Estimates, from a fitted model

# ML-estimated formation enthalpy [eV/atom]; ML-estimated total thermal conductivity [W/(m K)]; ML-estimated atomic volume [Å³]; ML-estimated Debye θ [K]; ML-estimated bulk modulus [gigapascals]
monoclinic Zn2N6 (space group No. 14): 0.42, 2.7, 14.31, 280, 28
Rh2YbLa: -0.69, 34, 20.8, 182, 90
orthorhombic RbNaGeF6 (space group No. 60): -2.97, 1.8, 15.34, 266, 27
Na4O5: -1.23, 3.0, 13.01, 424, 41
InTc: 0.07, 26, 17.62, 321, 140
SrAsF7: -2.95, 1.5, 13.39, 289, 39
rubidium ditungstate: -2.31, 1.4, 15.44, 275, 54
MoCa2O5: -2.84, 2.9, 14.37, 409, 71
YbSn4 (space group Imma): -0.40, 21, 26.6, 192, 53
ReIO4: -1.23, 2.0, 18.14, 178, 24
LiN: -0.33, 26, 9.28, 576, 47
MgIn2Cu: -0.14, 71, 19.81, 252, 62
Mg4Pd3: -0.61, 65, 17.40, 322, 90
LiNdF4: -4.04, 4.1, 12.46, 373, 78
CsH3F4: -2.04, 1.2, 14.86, 179, 11
orthorhombic SiAu (space group No. 62): -0.06, 29, 17.68, 236, 110